Machine-learning estimates for known or invented materials:

[ML-r²SCAN] Nb2K4O7 in C2/m: mean electron effective mass = 0.78 m_e
[ML-r2SCAN+rVV10] C9H8Cl2O3 in P21: mean electron effective mass = 6.7 m_e
[ML-r²SCAN] Hf2WO12As2 in Pbcn: mean electron effective mass = 2.71 m_e
[ML-r2SCAN+U] U2AmBa3O9 in P1: mean electron effective mass = 6.4 m_e
[ML-r²SCAN] Na3LiC2N4 in R-3: mean electron effective mass = 0.64 m_e
[ML-r²SCAN] Na2LiZrAgGeO6 in P1: mean electron effective mass = 0.55 m_e
[ML-r²SCAN] PbTeO3 in I212121: mean electron effective mass = 0.93 m_e
[ML-r2SCAN+rVV10] SrYInBr6 in P-31c: mean electron effective mass = 1.64 m_e